{"compound": "Ca2Ga4Cu8Sn3Ir", "space_group": "P2_1/m, No. 11", "method": "ML-DFT-r2SCAN", "energy of formation [eV per atom]": -0.25}
{"compound": "Ti2Rh3Ge", "space_group": "Cmmm, No. 65", "method": "ML-DFT-r2SCAN", "resistivity at 300 K [μΩ cm]": 63}
{"compound": "KAsS2", "space_group": "P2_1/c, No. 14", "method": "ML-r2SCAN+rVV10", "shear modulus [GPa]": 9.0}
{"compound": "La3Pa6N8", "space_group": "P-31m, No. 162", "method": "ML-r2SCAN, quasi-harmonic to first order", "mean linear thermal expansion at 300 K by r2SCAN [10⁻⁶/K]": 7.2}
{"compound": "W2Fe21C6", "space_group": "Fm-3m, No. 225", "method": "ML-DFT-r2SCAN", "shear modulus [GPa]": 102}
{"compound": "Nb2Bi3Te6I6Br", "space_group": "Pna21", "method": "ML-DFT-HSE06", "estimated band gap [eV]": 1.14}
{"compound": "VAu/a-ZrO2", "method": "ML-DFT-r2SCAN", "remark": "a learned potential made the glass", "unrelaxed work of separation [J/m²]": 2.07}
{"compound": "C8H8Cu2N8", "space_group": "P2_1/c, No. 14", "system": "Si_N center", "method": "ML-DFT-HSE06", "remark": "further charges may be stable", "transition level above valence band (0/-1) [eV]": 2.01}
{"compound": "Rh (111)/TiSi-terminated Ti5Si3 (10−11)", "method": "ML-r2SCAN+rVV10", "remark": "this method failed a lab check", "work of separation [J/m²]": 4.99}
{"compound": "amorphous Ga68Si32 oxynitride with 49% N", "method": "ML-r2SCAN+rVV10", "remark": "a learned potential made the glass", "Young's modulus [GPa]": 139}
{"compound": "interface of AlSb with Ga0.625Al0.375Sb grown on GaP0.3125Sb0.6875(001)", "method": "ML-HSE06 + spin-orbit coupling", "remark": "this method failed a lab check", "hole barrier from the first layer into the second [eV]": -0.29}
{"compound": "amorphous Hf55Ba25Pb20 oxide", "method": "ML-r2SCAN with HSE06's shift", "remark": "a learned potential made the glass; this method failed a lab check", "estimated Tauc gap [eV]": 3.72}
{"compound": "Ta3FePt6W6Au4", "space_group": "P-3c1, No. 165", "method": "ML-DFT-r2SCAN", "plasma frequency [eV]": 3.17}
{"compound": "Ag2InGaTe2S2", "space_group": "C2", "system": "interstitial H", "method": "an ML model of the study of a defect (r2SCAN+rVV10, against HSE06's band edges)", "remark": "further charges may be stable", "defect's formation energy in mid-gap, under the growth that favours it [eV]": 1.29}
{"compound": "Li4Sc3MoO8", "space_group": "R-3m, No. 166", "method": "ML-DFT-HSE06", "estimated band gap [eV]": 3.00}
{"compound": "PdSi/AlGaN2 (000-1) interface", "method": "ML-r2SCAN with HSE06 band edges", "remark": "this method failed a lab check", "electron barrier [eV]": 1.86}
{"compound": "K3Bi2ScSe6", "space_group": "C2/m, No. 12", "method": "ML-r2SCAN+rVV10", "estimated band gap [eV]": 2.14}
{"compound": "Ca4Mg2GaSn5", "space_group": "P-3m1, No. 164", "method": "ML-DFT-r2SCAN", "shear modulus [GPa]": 22.5}
{"compound": "Pd/CdSe (0001) interface", "method": "ML-DFT-r2SCAN", "interface energy [J/m²]": 0.43}
{"compound": "Rb2Te (111) with a hexagonal CdSe (10-10) overlayer", "method": "ML-r2SCAN+rVV10 with HSE06 band edges", "valence offset (film less substrate) [eV]": -0.38}
{"compound": "(10-10)-oriented V8Co surface", "space_group": "R-3, No. 148", "method": "ML-DFT-r2SCAN", "surface energy [J/m²]": 2.78}
{"compound": "Na2Ca9BiPd2O7", "space_group": "C2/m, No. 12", "method": "ML-DFT-r2SCAN", "bulk modulus [GPa]": 70}
{"compound": "Mn8AsSe7", "space_group": "P-6m2, No. 187", "method": "ML-DFT-r2SCAN", "estimated band gap [eV]": 0.38}
{"compound": "(100)-oriented BaCaTa6Se2O21 surface", "space_group": "C2/m, No. 12", "system": "from the bulk band edges", "method": "ML-DFT-r2SCAN", "ionization potential [eV]": 6.90}
{"compound": "silicon-antimony-tellurium-selenium glass (11 at.% Si, 11 at.% Sb, 33 at.% Te and 45 at.% Se)", "method": "an ML model of a learned potential", "density [g/cm³]": 4.67}
{"compound": "ZrBi/GaN (10-10) interface", "method": "ML-r2SCAN with HSE06 band edges", "remark": "this method failed a lab check", "electron barrier [eV]": 0.49}
{"compound": "(001)-oriented Al2AmSe4 surface", "space_group": "Cccm, No. 66", "system": "from the bulk band edges", "method": "ML-r2SCAN+rVV10", "ionization potential [eV]": 4.11}
{"compound": "Ge20.8Hf8.7Ti2.7Bi1.3O66.4 glass", "method": "ML-r2SCAN with HSE06's shift", "remark": "a learned potential made the glass; this method failed a lab check", "estimated Tauc gap [eV]": 4.70}
{"compound": "GaAs (110)/RuO2 (100)", "method": "ML-r2SCAN+rVV10", "remark": "this method failed a lab check", "work of separation [J/m²]": 1.34}
{"compound": "Bi2MnTe4", "space_group": "R-3m, No. 166", "system": "Bi_Mn–Mn_Bi double antisite, charge: 0", "method": "ML-r2SCAN+rVV10", "energy to exchange two nearby atoms [eV]": 0.35}
{"compound": "(21-30)-oriented Ho8CoIn3 surface", "space_group": "P6_3mc, No. 186", "method": "ML-DFT-PBEsol", "work function [eV]": 3.34}
{"compound": "(061)-oriented Y6Bi5Te7 surface", "space_group": "C222, No. 21", "method": "ML-r2SCAN+rVV10", "work function [eV]": 4.29}